{"formula": "GaZn5Cu4", "sg": "C2/m", "xc": "ML-DFT (r2SCAN)", "plasma frequency [eV]": 7.64}
{"formula": "Rh2MoNi4FeTa2", "sg": "P4/mmm", "xc": "ML-DFT (r2SCAN)", "plasma frequency [eV]": 3.45}
{"formula": "MgCu3", "sg": "Pm-3m", "xc": "ML-DFT (r2SCAN)", "plasma frequency [eV]": 8.77}
{"formula": "PbHgLi2", "sg": "F-43m", "xc": "ML-r²SCAN+rVV10", "plasma frequency [eV]": 3.74}
{"formula": "Li4La4Co2PdRu", "sg": "C222", "xc": "ML-DFT (r2SCAN)", "plasma frequency [eV]": 1.92}
{"formula": "Al5Pd3Sc2", "sg": "Cmc21", "xc": "ML-DFT (r2SCAN)", "plasma frequency [eV]": 3.43}
{"formula": "Ru3MnSc2", "sg": "R-3m", "xc": "ML-DFT (r2SCAN)", "plasma frequency [eV]": 3.54}
{"formula": "Hf4CB2N", "sg": "P-3m1", "xc": "ML-DFT (r2SCAN)", "plasma frequency [eV]": 3.94}